Surrogate-model predictions

## Cu2O, interstitial Sb in the +1 charge state, cuprite
ML-estimated r2SCAN results
kinetic barrier to long-range diffusion: 0.58 eV

## AlAs, C substituting As and migrating via a As vacancy with charge 0, zinc-blende
ML-estimated r2SCAN results
rate-limiting migration barrier: 2.61 eV

## LaAlO3 (R-3c), interstitial Co atom, q = +1, rhombohedral
ML-r2SCAN results
hopping barrier for long-range diffusion: 2.07 eV

## 4H-SiC, single Mg atom replacing Si and Fe on the Si sublattice on neighbouring sites
ML-predicted HSE06 results
remark: shallow levels aren't counted
distance of the -1/-2 level below the conduction band: 1.67 eV

## ZnO (P63mc), C_int in charge state -2, wurtzite
ML-r2SCAN results
migration barrier: 1.41 eV

## MgO (Fm-3m), nearest-neighbour configuration of the Ti-on-Mg substitution and C substituting for O
surrogate HSE06 results
binding energy (positive if they attract) (C_O(+4) + Ti_Mg(+2) → C_O–Ti_Mg(+6)): -2.58 eV

## hafnon, HfSiO4, Lu_Si-S_O complex
ML-estimated HSE06 results
reaction energy gain for Lu_Si(-1) + S_O(+4) → Lu_Si–S_O(+3): 3.69 eV

## diamond cubic Si (Fd-3m), S occupying one Si site with a single Na interstitial as its nearest neighbour
ML-estimated HSE06 results
binding energy (attraction positive) for S_Si(0) + Na_i(+1) + e⁻ → S_Si–Na_i(0): 0.78 eV

## Hf0.5Zr0.5O2 in hafnia's polar orthorhombic form, with Hf and Zr in alternate (001) planes, substitutional Ta on the Zr sublattice beside Re in place of one Zr atom
estimated HSE06 results
binding energy (positive if they attract) (Re_Zr(-2) + Ta_Zr(-1) → Re_Zr–Ta_Zr(-3)): 0.3 eV

## rutile SnO2, Na substituting for Sn next to P substituting for O
ML-predicted HSE06 results
reaction energy gain for Na_Sn(-2) + P_O(+3) → Na_Sn–P_O(+1): 5.29 eV

## monoclinic HfO2 (P21/c), Mn interstitial paired with the Al_Hf substitutional defect at nearest-neighbour distance
estimated HSE06 results
remark: shallow levels aren't counted
transition level above valence band (+4/+3): 0.7 eV

## ZrSiO4 (I41/amd), interstitial Fe diffusion, zircon-type, charge +2
ML-r2SCAN results
hopping barrier for long-range diffusion: 0.48 eV

## β-Si3N4, P on the Si sublattice adjacent to the Zr_Si substitutional defect
estimated HSE06 results
binding energy in the neutral charge state: 1.32 eV

## ZnTe (F-43m), migration of interstitial palladium, zinc-blende, charge +2
ML-r2SCAN results
kinetic barrier to long-range diffusion: 0.61 eV

## Sc2O3 (Ia-3), interstitial Te diffusion, bixbyite, charge 0
ML-predicted r2SCAN results
migration energy: 1.25 eV

## SnO, Ti(i), q = +2, tetragonal
ML-predicted r2SCAN results
migration energy: 1.05 eV

## α-Al2O3, complex of barium at an aluminum site and substitutional beryllium on the aluminum sublattice
ML-predicted HSE06 results
remark: shallow levels aren't counted
ε(-1/-2) − E_V: 2.63 eV

## Y3Al5O12 (Ia-3d), Br on O moving with a neighbouring V_O carrying total charge +3, garnet
ML-estimated r2SCAN results
rate-limiting migration barrier: 2.2 eV

## diamond, S_C substitutional defect paired with In at a site normally held by C at nearest-neighbour distance
ML-HSE06 results
remark: shallow levels aren't counted
transition level above valence band (+1/0): 3.89 eV

## zinc-blende GaAs, Al_Ga-Nb_Ga complex
ML-HSE06 results
complex binding energy, Al_Ga(0) + Nb_Ga(0) → Al_Ga–Nb_Ga(0): 0.03 eV

## fluorite CeO2, Cu on the Ce sublattice next to the Ta_Ce substitutional defect
ML-HSE06 results
fixed-charge binding energy for Cu_Ce(0) + Ta_Ce(+1) → Cu_Ce–Ta_Ce(+1): 0.62 eV

## TaC (Fm-3m), P substituting C and migrating via a C vacancy, rock-salt
surrogate r2SCAN results
rate-limiting migration barrier: 3.75 eV

## germanium, C in place of one Ge atom next to Zn in place of one Ge atom
ML-HSE06 results
binding energy (positive if they attract) (between neutral defects): 0.4 eV

## bixbyite O$_{3}$Y$_{2}$, complex formed by an Al dopant on an Y site and vanadium in an interstitial position
ML-HSE06 hybrid DFT results
E$_{bind}$ (Al$_\text{Y}$[0] + vanadium$_\text{i}$[+] ⇌ (Al$_\text{Y}$–vanadium$_\text{i}$)[+], positive means attraction): 0.93 eV